At the ML-r²SCAN+rVV10 level, In₀.₅₁Si₀.₃₉Se₀.₁ glass (remark: a learned potential made the glass) shows a formation energy of -0.02 eV/atom. At the ML-r²SCAN+rVV10 level, K₀.₇₇N₀.₁₉H₀.₀₄ glass (mass density 2.479 g cm⁻³) (remark: a learned potential made the glass) shows a formation energy of -0.20 eV/atom. At the ML-r²SCAN+rVV10 level, Zn₀.₄₃Si₀.₂₅Zr₀.₁₉Al₀.₁₃O₁.₅ glass (remark: a learned potential made the glass) shows a formation energy of -2.66 eV/atom. According to ML-r²SCAN, glassy Co₀.₇₉Hf₀.₂₁ (remark: a learned potential made the glass) has a formation energy of -0.06 eV/atom. At the ML-r²SCAN+rVV10 level, Si₀.₉₃Li₀.₀₇O₁.₈₉ glass (remark: a learned potential made the glass) shows a formation energy of -2.96 eV/atom. At the ML-r²SCAN+rVV10 level, amorphous Hf37Ta34La15Si14 oxide (remark: a learned potential made the glass) shows a formation energy of -3.39 eV/atom. At the ML-r²SCAN+rVV10 level, amorphous Ge41Te27Se32 (remark: a learned potential made the glass) shows a formation energy of -0.06 eV/atom. At the ML-r²SCAN+rVV10 level, amorphous Al54Ta46 oxide (remark: a learned potential made the glass) shows a formation energy of -3.11 eV/atom. At the ML-r²SCAN+rVV10 level, amorphous B70La30 oxynitride with 28% N (remark: a learned potential made the glass) shows a formation energy of -2.45 eV/atom. According to ML-r²SCAN+rVV10, Si₀.₁₃Te₀.₀₉Se₀.₃S₀.₄₈ glass (remark: a learned potential made the glass) has a formation energy of -0.15 eV/atom. At the ML-r²SCAN+rVV10 level, amorphous As20Ge80 (remark: a learned potential made the glass) shows a formation energy of 0.15 eV/atom. According to ML-r²SCAN+rVV10, Al₀.₄₁Zr₀.₃₃Hf₀.₂₆O₁.₇₉ glass (remark: a learned potential made the glass) has a formation energy of -3.51 eV/atom. At the ML-r²SCAN+rVV10 level, amorphous P63Mg22Te15 oxide (remark: a learned potential made the glass) shows a formation energy of -2.29 eV/atom. According to ML-r²SCAN+rVV10, Ge₀.₅₄Sb₀.₂₈Te₀.₁₈ glass (remark: a learned potential made the glass) has a formation energy of 0.13 eV/atom. At the ML-r²SCAN+rVV10 level, amorphous B53N23Al24 at 2.698 g/cm³ (remark: a learned potential made the glass) shows a formation energy of -0.39 eV/atom. At the ML-r²SCAN+rVV10 level, Ca₀.₃₁Al₀.₃₁B₀.₂₆Na₀.₁₂O₁.₂₃ glass (remark: a learned potential made the glass) shows a formation energy of -3.01 eV/atom.